Machine-learning estimates, not calculations

tetragonal CoSn2 (110)/B1 HoS (100)
functional: estimated r2SCAN+rVV10
work of separation: 1.4 J/m²

CuPd (110) on a S-terminated 211 MAX-type Ti2SC (0001) substrate
functional: estimated r2SCAN+rVV10
remark: this method has passed no lab check, and failed one on pairs that react
work of separation: 1.9 J/m²